Estimates, from a fitted model

# ML-estimated c-axis lattice constant [Å]; ML-estimated bulk modulus [gigapascals]
trigonal MoNa3Br6 [P-31c] = 14.19, 16.9
BaMg2BO3F3 [P63] = 8.89, 87
tetragonal ZrMgLi6F12 [I41/amd] = 13.57, 61
tetragonal Zn2SeO5 [I4/m] = 8.27, 65